Surrogate-model predictions for real and hypothetical materials (not first-principles results).

Calculations on Pd alloyed with C (T = 600 K) with ML-r²SCAN yield a segregation free energy at grain boundaries (ΔF_seg) of -0.2 eV.